Surrogate-model predictions

Na(110)/KBr(001) (rock salt type) interface by estimated r2SCAN+rVV10 (remark: this method failed a lab check: a work of adhesion's change between two substrates) => ideal work of separation 0.16 J/m2
Ti3B4(001) (Immm)/SnO2(101) (P42/mnm) by estimated r2SCAN+rVV10 (remark: this method failed a lab check: work of separation) => ideal work of separation 3.82 J/m2
Pd7Se4(010) (P21212)/Gd2Ti2O7(110) (Fd-3m) by estimated r2SCAN+rVV10 (remark: this method failed a lab check: work of separation) => ideal work of separation 1 J/m2
Co2B(101) (I4/mcm)/PrPt2(110) (Fd-3m) by estimated r2SCAN+rVV10 => ideal work of separation 3.5 J/m2
Ta(110) (Im-3m)/Ni2B(110) (I4/mcm) by estimated r2SCAN+rVV10 => ideal work of separation 5 J/m2
Pnma Ni3B(010) on P63/mmc C(0001) by estimated r2SCAN+rVV10 => ideal work of separation 1.36 J/m2
CaTi2O4(001) (Cmcm)/YB2(10-11) (P6/mmm) by estimated r2SCAN+rVV10 => ideal work of separation 1.67 J/m2
Ra(110) (Im-3m)/Ca2Nb2O7(110) (Fd-3m) by estimated r2SCAN+rVV10 (remark: this method failed a lab check: work of separation) => ideal work of separation 1.07 J/m2